Estimated by a model fitted to DFT

{"formula": "CuMnAs (100) (P4/nmm)/TaSb2 (10-1) (C2/m) stack", "xc": "ML-r2SCAN+rVV10", "work per unit area to separate the interface into two free surfaces [J m⁻²]": 1.5}
{"formula": "TlInTe2 (110) (I4/mcm)/CuInSe2 (110) (I-42d) stack", "xc": "ML-r2SCAN+rVV10", "work per unit area to separate the interface into two free surfaces [J m⁻²]": 0.8}
{"formula": "R-3m KDyS2(10-14) on Fm-3m KH(110)", "xc": "ML-r2SCAN+rVV10", "work per unit area to separate the interface into two free surfaces [J m⁻²]": 0.6}
{"formula": "ScS (100) (Fm-3m)/Pt2B (10-10) (P63/mmc) stack", "xc": "ML-r2SCAN+rVV10", "work per unit area to separate the interface into two free surfaces [J m⁻²]": 2.3}
{"formula": "Y2C (0001) (R-3m)/LiGa (111) (Fd-3m) stack", "xc": "ML-r2SCAN+rVV10", "work per unit area to separate the interface into two free surfaces [J m⁻²]": 1.4}
{"formula": "SmSF (001) (P4/nmm)/Bi2SiO5 (100) (Cmc21) stack", "xc": "ML-r2SCAN+rVV10", "work per unit area to separate the interface into two free surfaces [J m⁻²]": 1.1}
{"formula": "Ti (0001) (P63/mmc)/PbI2 (0001) (P63mc) stack", "xc": "ML-r2SCAN+rVV10", "remark": "this method failed a lab check: work of separation", "work per unit area to separate the interface into two free surfaces [J m⁻²]": 1.5}
{"formula": "NbAu2 (10-10) (P6/mmm)/SrPd2 (100) (Fd-3m) stack", "xc": "ML-r2SCAN+rVV10", "work per unit area to separate the interface into two free surfaces [J m⁻²]": 3.4}
{"formula": "NbN (10-11) (P-6m2)/GaAs (110) (F-43m) stack", "xc": "ML-r2SCAN+rVV10", "remark": "this method failed a lab check: work of separation", "work per unit area to separate the interface into two free surfaces [J m⁻²]": 2.4}
{"formula": "BaSnO3 (110) (Pm-3m)/PbTiO3 (100) (P4mm) stack", "xc": "ML-r2SCAN+rVV10", "work per unit area to separate the interface into two free surfaces [J m⁻²]": 1.8}
{"formula": "Ti5Si4 (101) (P41212)/Co (111) (Fm-3m) stack", "xc": "ML-r2SCAN+rVV10", "work per unit area to separate the interface into two free surfaces [J m⁻²]": 4}
{"formula": "PdCu3 (110) (Pm-3m)/SrSn2As2 (0001) (R-3m) stack", "xc": "ML-r2SCAN+rVV10", "work per unit area to separate the interface into two free surfaces [J m⁻²]": 1.8}
{"formula": "P4/mmm CoPt(001) on I4/mcm RbN3(001)", "xc": "ML-r2SCAN+rVV10", "remark": "this method failed a lab check: work of separation", "work per unit area to separate the interface into two free surfaces [J m⁻²]": 1.9}
{"formula": "Ta2N (0001) (P-31m)/Ni3N (0001) (P6322) stack", "xc": "ML-r2SCAN+rVV10", "work per unit area to separate the interface into two free surfaces [J m⁻²]": 6.2}
{"formula": "TaAs (101) (I41md)/LaSn3 (111) (Pm-3m) stack", "xc": "ML-r2SCAN+rVV10", "work per unit area to separate the interface into two free surfaces [J m⁻²]": 2}
{"formula": "MoO2 (001) (P42/mnm)/Mg2SiO4 (010) (Pnma) stack", "xc": "ML-r2SCAN+rVV10", "remark": "this method failed a lab check: work of separation", "work per unit area to separate the interface into two free surfaces [J m⁻²]": 2.1}
{"formula": "P6/mmm NdGa2(10-11) on Cmcm CaAg(010)", "xc": "ML-r2SCAN+rVV10", "work per unit area to separate the interface into two free surfaces [J m⁻²]": 1.5}
{"formula": "Ti5Si3 (10-10) (P63/mcm)/Ag2F (01-11) (P-3m1) stack", "xc": "ML-r2SCAN+rVV10", "work per unit area to separate the interface into two free surfaces [J m⁻²]": 3.4}
{"formula": "LiCl (100) (Fm-3m)/BaSrTi2O6 (110) (I4mm) [perovskite (100)] stack", "xc": "ML-r2SCAN+rVV10", "work per unit area to separate the interface into two free surfaces [J m⁻²]": 0.5}
{"formula": "Cmmm Ta5B6(010) on Pnma PdGe(101)", "xc": "ML-r2SCAN+rVV10", "work per unit area to separate the interface into two free surfaces [J m⁻²]": 3.2}
{"formula": "Na (100) (Im-3m)/WB2 (0001) (P63/mmc) stack", "xc": "ML-r2SCAN+rVV10", "work per unit area to separate the interface into two free surfaces [J m⁻²]": 1.5}
{"formula": "Fm-3m MgS(100) on F-43m NbRuSb(110)", "xc": "ML-r2SCAN+rVV10", "work per unit area to separate the interface into two free surfaces [J m⁻²]": 1.1}
{"formula": "FeNi (001) (P4/mmm)/Cu2ZnSnS4 (001) (I-4) stack", "xc": "ML-r2SCAN+rVV10", "remark": "this method failed a lab check: work of separation", "work per unit area to separate the interface into two free surfaces [J m⁻²]": 2.7}
{"formula": "Mo2GaC (0001) (P63/mmc)/RuTe2 (100) (Pa-3) stack", "xc": "ML-r2SCAN+rVV10", "remark": "this method failed a lab check: work of separation", "work per unit area to separate the interface into two free surfaces [J m⁻²]": 2.8}
{"formula": "Sr2Nb5O9 (001) (P4/mmm)/WC (11-20) (P-6m2) stack", "xc": "ML-r2SCAN+rVV10", "work per unit area to separate the interface into two free surfaces [J m⁻²]": 2}
{"formula": "YMg (100) (Pm-3m)/Si (100) (Fd-3m) stack", "xc": "ML-r2SCAN+rVV10", "remark": "this method failed a lab check: work of separation", "work per unit area to separate the interface into two free surfaces [J m⁻²]": 4.4}
{"formula": "R-3c CaCO3(10-14) on Pna21 MgGeN2(010)", "xc": "ML-r2SCAN+rVV10", "work per unit area to separate the interface into two free surfaces [J m⁻²]": 1}
{"formula": "Cr2AlC (0001) (P63/mmc)/OsP2 (001) (Pnnm) stack", "xc": "ML-r2SCAN+rVV10", "remark": "this method failed a lab check: work of separation", "work per unit area to separate the interface into two free surfaces [J m⁻²]": 4.7}
{"formula": "Cmcm BaPd(111) on P63/mmc Ti2AlN(0001)", "xc": "ML-r2SCAN+rVV10", "work per unit area to separate the interface into two free surfaces [J m⁻²]": 2.5}
{"formula": "Nb4O5 (101) (P42/nmc)/KHoS2 (0001) (R-3m) stack", "xc": "ML-r2SCAN+rVV10", "remark": "this method failed a lab check: work of separation", "work per unit area to separate the interface into two free surfaces [J m⁻²]": 0.9}
{"formula": "P4/mmm FePt(101) on P3121 IrGe4(0001)", "xc": "ML-r2SCAN+rVV10", "work per unit area to separate the interface into two free surfaces [J m⁻²]": 2.8}
{"formula": "Pm-3m Cu3Au(110) on P63/mmc Ru(10-11)", "xc": "ML-r2SCAN+rVV10", "work per unit area to separate the interface into two free surfaces [J m⁻²]": 3.9}